{"compound": "RhIn on β-Ga2O3(001)", "method": "ML-r²SCAN with HSE06 band edges", "remark": "this method failed a lab check", "electron barrier [eV]": 0.95}